Surrogate-model predictions

Calculations on the LaGa2(0001) [P6/mmm]/Li2CeP2(0001) [P-3m1] interface with ML-predicted r²SCAN+rVV10 (remark: this method failed a lab check: work of separation) yield a work of separation W_sep of 2 J/m².
Calculations on Ag(111) on Na2O(111) (antifluorite structure) with ML-predicted r²SCAN+rVV10 (remark: this method failed a lab check: a work of adhesion's change between two substrates) yield a work of separation W_sep of 0.5 J/m².
Calculations on the niobium diselenide (0001) [P63/mmc]/strontium selenide (100) [Fm-3m] interface with ML-predicted r²SCAN+rVV10 (remark: this method failed a lab check: work of separation) yield a work of separation W_sep of 0.4 J/m².
With ML-predicted r²SCAN+rVV10, we obtain for Ce(111) on YTaO4(−111) (M′-fergusonite structure) (remark: this method failed a lab check: a work of adhesion's change between two substrates) a work of separation W_sep of 1.6 J/m².
With ML-predicted r²SCAN+rVV10, we obtain for the dihafnium silicide (101) [I4/mcm]/LaCu2(10-11) [P6/mmm] interface a work of separation W_sep of 2.7 J/m².
Calculations on the Pt3Ge(101) [I4/mcm]/calcium(100) [Fm-3m] interface with ML-predicted r²SCAN+rVV10 yield a work of separation W_sep of 2.9 J/m².
With ML-predicted r²SCAN+rVV10, we obtain for the LaRh2(100) [Fd-3m]/CZTS(100) [I-4] interface (remark: this method failed a lab check: work of separation) a work of separation W_sep of 2.8 J/m².
With ML-predicted r²SCAN+rVV10, we obtain for the strontium(0001) [P63/mmc]/strontium hydride (001) [Pnma] interface (remark: this method failed a lab check: work of separation) a work of separation W_sep of 0.7 J/m².
With ML-predicted r²SCAN+rVV10, we obtain for Pm-3m YMg(110) on Pm-3m LiTl(111) a work of separation W_sep of 1.6 J/m².
With ML-predicted r²SCAN+rVV10, we obtain for C2/m AlWO4(20-1) on F-43m NbFeSb(110) a work of separation W_sep of 1.1 J/m².
Calculations on the zirconium(10-10) [P63/mmc]/CaZn2As2(0001) [P-3m1] interface with ML-predicted r²SCAN+rVV10 (remark: this method failed a lab check: work of separation) yield a work of separation W_sep of 2.5 J/m².
With ML-predicted r²SCAN+rVV10, we obtain for the carbon(0001) [P63/mmc]/copper zinc germanium sulfide (110) [I-42m] interface (remark: this method failed a lab check: work of separation) a work of separation W_sep of 0.2 J/m².